Estimates from a network trained on simulations (not calculations):

When zinc(10-10)/ML titanium trisulfide is calculated with ML-r2SCAN+rVV10, the unrelaxed work of separation is 0.45 J/m².
We ran ML-r2SCAN+rVV10 on Td-WTe2/ML zirconium diselenide and found that its unrelaxed work of separation is 0.27 J/m².